Surrogate-model predictions

{"formula": "ZnO", "case": "Fe diffusing interstitially, 3+ charge state", "xc": "ML-estimated DFT-r2SCAN", "migration barrier [eV]": 0.86}
{"formula": "hexagonal BN", "sg": "P6₃/mmc, hexagonal", "case": "Cr diffusing interstitially, neutral charge state", "xc": "ML-DFT-r2SCAN", "migration barrier [eV]": 0.24}
{"formula": "Si", "case": "diffusion of the Sr_Si-V_Si complex, 2+ charge state", "xc": "ML-predicted DFT-r2SCAN", "migration barrier [eV]": 2.16}
{"formula": "YF3", "sg": "Pnma", "case": "Ta migration by the interstitial mechanism, orthorhombic, charge +3", "xc": "estimated DFT-r2SCAN", "migration barrier [eV]": 1.96}